Within ML-r2SCAN+rVV10 with HSE06 band edges, P-3m1 La2O2S(01-11) on R-3m MgAl2Se4(0001), fit 2 is found to have a band offset VBM(La<sub>2</sub>O<sub>2</sub>S) − VBM(MgAl<sub>2</sub>Se<sub>4</sub>) of -0.20 eV.
Within ML-DFT (r2SCAN), monoclinic TaGa<sub>2</sub>O(BO<sub>3</sub>)<sub>2</sub> in C2 is found to have a m<sub>e</sub>* of 1.71 m_e.
A (20-21) slab of hexagonal Ni<sub>5</sub>Se<sub>2</sub> in P-6m2 was studied in ML-RPBE, where its ΔE_C (RPBE) equals 2.19 eV.
Within ML-r2SCAN+rVV10 with HSE06 band edges, an Ir(111)/rutile-type MgF<sub>2</sub>(110) stack is found to have a Φ<sub>Bn</sub> of 3.59 eV.
Within ML-r2SCAN+rVV10 with HSE06 band edges, Y(0001) on BaF2(110) (fluorite structure) is found to have a Φ<sub>Bn</sub> of 1.66 eV.
Within ML-r2SCAN+rVV10 and PBEsol+U, triclinic InPSeS<sub>3</sub> in P1 is found to have an ε(0) of 9.3.
Hf(0001) on Li3PO4(010) (lithiophosphate structure) was studied in ML-r2SCAN+rVV10 with HSE06 band edges, where its Φ<sub>Bn</sub> equals 3.13 eV.
Within ML-r2SCAN+U and HSE06, monoclinic BaTi<sub>2</sub>O<sub>2</sub>(As<sub>2</sub>O<sub>7</sub>)<sub>2</sub> in P2<sub>1</sub>/c is found to have a clamped-ion dielectric permittivity ε(∞) of 3.25.
orthorhombic Nd<sub>2</sub>ZrSe<sub>5</sub> in Pnma was studied in ML-r2SCAN+rVV10, where its m<sub>h</sub> equals 0.53 m_e.
ScTa4As3PRh3 in Pnma was studied in ML-DFT (r2SCAN), where its modulus of rigidity (G) equals 86 GPa.
A (001) slab of triclinic SrCaZr<sub>8</sub>(PO<sub>4</sub>)<sub>12</sub> in P-1 was studied in ML-DFT (r2SCAN), where its IP equals 7.58 eV.
A (001) slab of monoclinic InFe<sub>4</sub>Ru<sub>4</sub> in C2/m was studied in ML-DFT (r2SCAN), where its workfunction equals 4.35 eV.
Within ML-DFT (r2SCAN), amorphous Si72Al24Ti4 oxide (remark: a learned potential made the glass) is found to have a formation energy of -2.95 eV per atom.
orthorhombic Ba<sub>7</sub>Pd<sub>2</sub>Zn<sub>4</sub>Au<sub>4</sub>O<sub>21</sub> in Cmmm was studied in ML-DFT (r2SCAN), where its ion-clamped dielectric constant (r²SCAN) equals 5.32.
Within ML-r2SCAN+rVV10 with HSE06 band edges, 1L SnS/Pb(110) (remark: this method failed a lab check) is found to have a Φ<sub>Bn</sub> of 0.77 eV.
monoclinic Ni<sub>5</sub>Ti in Cm was studied in ML-DFT (r2SCAN), where its formation energy equals -0.25 eV per atom.
Within ML-r2SCAN+rVV10, a BaBiO<sub>3</sub>(10-1) (C2/m)/Si<sub>3</sub>Ge(112) (P-4m2) [diamond structure (110)] stack (remark: this method failed a lab check) is found to have a W<sub>sep</sub> of 2.92 J/m2.
orthorhombic AgScTiS<sub>4</sub> in Imma (at 300 K) was studied in ML-DFT (r2SCAN), where its k<sub>L</sub> (no isotope scattering) equals 1.97 W/m·K.
a MgBr<sub>2</sub>(0001) (P-3m1)/AlGaN<sub>2</sub>(100) (Pmc2<sub>1</sub>) [wurtzite (11-20)] stack was studied in ML-r2SCAN+rVV10 (remark: this method failed a lab check), where its W<sub>sep</sub> equals 0.28 J/m2.
Within ML-DFT (r2SCAN), tetragonal Mg<sub>2</sub>Cu<sub>5</sub>NiBPd<sub>6</sub> in I4/m is found to have a modulus of rigidity (G) of 52 GPa.
A (110) slab of cubic Tl<sub>4</sub>CaPu<sub>3</sub>O<sub>12</sub> in Im-3m (from the bulk band edges) was studied in ML-DFT (r2SCAN), where its IP equals 5.12 eV.
Within ML-DFT (r2SCAN), tetragonal Nb<sub>5</sub>Cr<sub>4</sub> in I4/mmm is found to have a plasma frequency of 5.00 eV.
Within ML-hybrid DFT (HSE06), Pd-site Pr in monoclinic PdSe<sub>2</sub>O<sub>5</sub> in C2/c (remark: further charges may be stable; 4f levels left out) is found to have a donor level (0/+1) above E<sub>v</sub> of 1.96 eV.
Within ML-DFT (r2SCAN), trigonal Co<sub>3</sub>Bi<sub>2</sub>AsSe<sub>3</sub> in P321 is found to have a formation energy of -0.17 eV per atom.
YCrO3 in C2/c was studied in ML-r2SCAN+U, where its m<sub>e</sub>* equals 1.81 m_e.
Within ML-DFT (r2SCAN), a-Si<sub>0.53</sub>Al<sub>0.33</sub>K<sub>0.14</sub>O<sub>1.625</sub> (remark: a learned potential made the glass) is found to have a static relative permittivity of 5.42.
Within ML-r2SCAN with HSE06 band edges, vanadium-site Ti in triclinic FeSc<sub>8</sub>V<sub>7</sub>O<sub>32</sub> in P1 (remark: further charges may be stable) is found to have an acceptor level (-1/0) above E<sub>v</sub> of 0.84 eV.
Within ML-DFT (r2SCAN), rhombohedral Al<sub>15</sub>Si<sub>5</sub>Ni<sub>6</sub>Rh<sub>4</sub> in R-3 is found to have an electron-phonon resistivity at 300 K of 21.6 μΩ·cm.
Within ML-r2SCAN with HSE06 band edges, NbZn<sub>3</sub> on top of α-Ga<sub>2</sub>O<sub>3</sub>(0001) (remark: this method failed a lab check) is found to have a Φ<sub>Bn</sub> of 1.12 eV.
Within ML-DFT (r2SCAN), NiB on top of InP(100) is found to have an interfacial energy γ of 0.85 J/m2.
A (10-12) slab of hexagonal Rb<sub>6</sub>CaO<sub>4</sub> in P6<sub>3</sub>mc was studied in ML-r2SCAN+rVV10, where its IP equals 1.65 eV.
a-SiMgO<sub>x</sub>N<sub>y</sub> (Si:Mg = 58:42, O:N = 93:7) was studied in ML-DFT (r2SCAN) (remark: a learned potential made the glass), where its estimated E<sub>g</sub> (with band tails) equals 3.78 eV.